We used a machine-learned model to estimate what the named method would give for every value below; these are not calculations or measurements. Some random noise has been added.

The predicted solute segregation energy (energy with the dopant at its preferred interface site less that with it in the semiconductor) for interstitial W at the junction of a-Si0.9Ge0.1O2 and Si(001) (remark: an idealized interface; a learned potential made the glass), using surrogate r2SCAN meta-GGA, is about 0.0 eV.
The surrogate r2SCAN meta-GGA functional places the bulk-to-interface transfer energy (dopant energy at the best interface site minus that in the semiconductor) for one Mo atom in an interstitial position at the Si(001) face beneath a layer of a-Ta0.9Nb0.1O2.5 (remark: an idealized interface; a learned potential made the glass) at about -0.1 eV.
The short answer is that the surrogate r2SCAN meta-GGA segregation energy (minimum dopant energy over interface sites minus its energy within the semiconductor) for the F_i defect where WC meets Si(001) (remark: an idealized interface) is about -0.9 eV.
The surrogate r2SCAN meta-GGA prediction for the interface segregation energy of one vanadium atom in an interstitial position at the Mo3Si (A15)/Ge(111) interface (remark: an idealized interface) is -3.4 eV.
The surrogate r2SCAN meta-GGA minimum segregation energy (interface minus semiconductor interior, at the most favourable site) for an interstitial Nb atom at the interface of MoN on Si(001) (remark: an idealized interface) is about -2.42 eV.
Checked the surrogate r2SCAN meta-GGA segregation energy per atom (most stable interface position minus a position inside the semiconductor) for Al on Si(111) with substitutional Sb at the interface (remark: an idealized interface) and got -0.80 eV.
Estimated segregation energy per dopant atom for Bi on the Si sublattice at the Si(110) face beneath a layer of LaSn3 (relaxed from COD 5910073) (remark: an idealized interface) (surrogate r2SCAN meta-GGA): -2.4 eV.
Question: For Nb at an interstitial site located at the Ge(110)/EuSi2 boundary (remark: an idealized interface), what is the dopant segregation energy in surrogate r2SCAN meta-GGA? Answer: -4.0 eV.
The segregation energy (best interface site versus semiconductor bulk, negative values favour pile-up) for B on the Si sublattice at the Si(111) face beneath a layer of PtGe (remark: an idealized interface), according to surrogate r2SCAN meta-GGA, is -0.9 eV.
Method: surrogate r2SCAN meta-GGA; property: minimum segregation energy (interface minus semiconductor interior, at the most favourable site); structure: the a-SiO2/SiGe3(001) interface with the Hf_i defect (remark: an idealized interface; a learned potential made the glass); value: about -5.16 eV.
We consider W at an interstitial site at the boundary between Si(110) and a film of CoSi (remark: an idealized interface), for which the surrogate r2SCAN meta-GGA segregation energy per atom (most stable interface position minus a position inside the semiconductor) is -3.79 eV.
If you need the interfacial segregation energy for one vanadium atom in an interstitial position at an interface site in the ZrGa (relaxed from COD 1522708)/Si(110) stack (remark: an idealized interface), surrogate r2SCAN meta-GGA gives -2.2 eV.
The surrogate r2SCAN meta-GGA data give the best-site segregation energy for an interstitial Zr atom in the interfacial region of Rh/Ge(110) (remark: an idealized interface) as -3.38 eV.
Modelling an interstitial Co atom at the buried interface of a-SiO2-covered Ge(001) (remark: an idealized interface; a learned potential made the glass) with surrogate r2SCAN meta-GGA, one finds that the interface segregation energy (lowest-energy interface site minus semiconductor bulk site) is about -0.43 eV.
The surrogate r2SCAN meta-GGA functional places the interface segregation energy (referenced to the dopant inside the semiconductor, negative if the best interface site attracts it) for Te occupying one Ge site in the interfacial region of a-Lu0.8Nb0.2O1.7/Ge(001) (remark: an idealized interface; a learned potential made the glass) at -0.6 eV.
According to surrogate r2SCAN meta-GGA, the minimum segregation energy (interface minus semiconductor interior, at the most favourable site) for one F atom in an interstitial position where V3Pd (relaxed from COD 1523039) meets Si(111) (remark: an idealized interface) equals about -2.3 eV.
For the segregation energy (minimum dopant energy over interface sites minus its energy within the semiconductor) for interstitial B in the interfacial region of Y/Si(110) (remark: an idealized interface), the surrogate r2SCAN meta-GGA value is about -2.6 eV.
